Machine-learning estimates, not calculations

surrogate r2SCAN+rVV10 gives Fm-3m Rh(100) on P-62m Pd2Ge(10-10) a work of separation of 4 J m⁻².
surrogate r2SCAN+rVV10 gives a cubic Cu2O (111)/hexagonal AlN (10-10) junction a work of separation of 2.6 J m⁻².
surrogate r2SCAN+rVV10 predicts that a cubic ZrN (100)/tetragonal Ta4N5 (001) junction has a work of separation of 2.5 J m⁻².
surrogate r2SCAN+rVV10 gives a rhombohedral GeTe (11-20)/cubic BaZrO3 (110) junction a work of separation of 1 J m⁻².
surrogate r2SCAN+rVV10 predicts that a cubic ScSe (100)/orthorhombic PtGe (001) junction has a work of separation of 1.6 J m⁻².
surrogate r2SCAN+rVV10 predicts that a hexagonal Co (0001)/rhombohedral KLaTe2 (0001) junction (remark: this method failed a lab check: work of separation) has a work of separation of 0.4 J m⁻².
surrogate r2SCAN+rVV10 predicts that a cubic HfB12 (110)/cubic LuMg (110) junction has a work of separation of 4.6 J m⁻².
surrogate r2SCAN+rVV10 predicts that the TiAl-terminated antiperovskite-structured Ti3AlN (111)/Ag (001) interface (remark: this method has passed no lab check, and failed one on pairs that react) has a work of separation of 2.8 J m⁻².
surrogate r2SCAN+rVV10 predicts that a cubic TiC (100)/trigonal CdAs2O6 (10-10) junction (remark: this method failed a lab check: work of separation) has a work of separation of 2.1 J m⁻².
surrogate r2SCAN+rVV10 gives the C40-structured VSi2 (0001)/Fe (110) interface (remark: this method has passed no lab check, and failed one on pairs that react) a work of separation of 4.8 J m⁻².
surrogate r2SCAN+rVV10 gives Fd-3m LaRh2(110) on F-43m GaSb(110) (remark: this method failed a lab check: work of separation) a work of separation of 2.3 J m⁻².
surrogate r2SCAN+rVV10 predicts that Cmcm LaRh(001) on Cmcm NiB(111) has a work of separation of 2.8 J m⁻².